Machine-learning estimates, not calculations

Crystal, Space group, Case, Theory, Result
sinoite (Si2N2O), -, complex formed by vanadium at an interstitial site and Na at an interstitial site, ML-predicted hybrid DFT (HSE06), "binding energy ((Na(i)-vanadium(i)) (q = +4) from Na(i) (q = +1) + vanadium(i) (q = +3), energy released on pairing) -1.57 eV"
monoclinic HfO2, P21/c, complex of K occupying one Hf site and an interstitial N atom at nearest-neighbour separation, ML-predicted HSE06, binding energy (attraction positive) for K_Hf(-2) + N_i(+2) → K_Hf–N_i(0) 2.64 eV
wurtzite GaN, -, Cl occupying one N site directly beside a single C atom replacing Ga, ML-HSE06, binding energy for C_Ga(+1) + Cl_N(+2) → C_Ga–Cl_N(+3) 0.35 eV
B4 ZnO, -, Fe_Zn-S_O complex, ML-estimated HSE06, charge-conserving binding energy for Fe_Zn(+2) + S_O(0) → Fe_Zn–S_O(+2) 0.1 eV
"SiGe, ordered as zinc blende (the real alloy is random)", -, Se on the Si sublattice next to interstitial Be, surrogate HSE06, binding energy (positive if they attract) (between neutral defects) 0.56 eV
zinc-blende CdTe, -, N_Te-Zr_Cd complex, ML-predicted HSE06, binding energy (positive if they attract) (Fermi level at the conduction band's bottom) 0.67 eV
α-Al2O3, R-3c, Ti substituting for Al beside Sr on the Al site, estimated HSE06, binding energy (positive if they attract) (Sr_Al(-1) + Ti_Al(0) → Sr_Al–Ti_Al(-1)) 0.17 eV
fluorite CeO2, -, "complex of Mo at a Ce site and an extra, interstitial Cr atom", estimated HSE06, binding energy associated with Mo_Ce(+1) + Cr_i(+1) → Mo_Ce–Cr_i(+2) 0.86 eV
zinc-blende BN, -, C substituting for N in the first coordination shell of F at an interstitial site, ML-estimated HSE06, binding energy (positive if they attract) (between neutral defects) 2.96 eV
alpha-quartz SiO2, P3221, F_i defect directly beside one Na atom in an interstitial position, ML-HSE06, binding energy (positive if they attract) (F_i(-1) + Na_i(+1) → F_i–Na_i(0)) 1.41 eV
c-elemental silicon, -, defect pair of vanadium in an interstitial position and the silicon self-interstitial, ML-predicted hybrid DFT (HSE06), binding energy (positive if they attract) (Fermi level at mid-gap) 2.08 eV
β-Si3N4, -, K interstitial beside substitutional Hf on the Si sublattice, ML-HSE06, equilibrium binding energy at mid-gap 0.3 eV
molybdenite (MoS2), P63/mmc, Al_Mo-C_Mo complex, ML-HSE06, Fermi-level-dependent binding energy at the valence band's top 0.66 eV
β-Ga2O3, -, complex of substitutional manganese on the gallium sublattice and sulfur on the oxygen site, ML-predicted HSE06, binding energy when E_F lies at mid-gap 0.14 eV
bixbyite In2O3, -, single S atom replacing O in the first coordination shell of C substituting for O, ML-estimated HSE06, binding energy (positive if they attract) (C_O(+4) + S_O(0) → C_O–S_O(+4)) 0.36 eV
diamond, -, first-neighbour pair formed by the Bi-on-C substitution and N at a site normally held by C, estimated HSE06, complex binding energy with E_F at the valence band's top 0.15 eV
"crystalline InGaZnO4, with Ga and Zn ordered in rows", -, Mg on Zn's site next to Sc on Zn's site, ML-predicted HSE06, pair binding energy (Mg_Zn(0) + Sc_Zn(+1) → Mg_Zn–Sc_Zn(+1)) 0.05 eV
rhombohedral LaAlO3, R-3c, single Li interstitial next to interstitial C, ML-estimated HSE06, complex binding energy for total charge +2 0.09 eV
CuAu-I ordered InGaAs2, P-4m2, "As_Ga-W_In complex, an ordered alloy", ML-predicted HSE06, defect-pair binding energy for As_Ga(0) + W_In(+1) → As_Ga–W_In(+1) 0.39 eV
zinc-blende GaAs, F-43m, complex of the Zn_Ga substitutional defect and Zr occupying one Ga site at nearest-neighbour separation, surrogate HSE06, binding energy for all-neutral constituents 1.67 eV
diamond-cubic Ge, Fd-3m, F on Ge's site next to interstitial H, surrogate HSE06, pair binding energy at total charge 0 2.35 eV
"Hf0.5Zr0.5O2 in hafnia's polar orthorhombic form, with Hf and Zr in alternate (001) planes", -, 1NN complex of substitutional Ge on the Hf site with the Ge_Zr substitutional defect, ML-HSE06, neutral binding energy 0.34 eV
rutile SnO2, P42/mnm, F on O's site next to interstitial Co, ML-estimated HSE06, pair binding energy at total charge +3 -0.76 eV
zinc-blende InP, -, nearest-neighbor pair of a Li interstitial and O replacing a P atom, ML-predicted HSE06, pair binding energy at total charge +2 -0.16 eV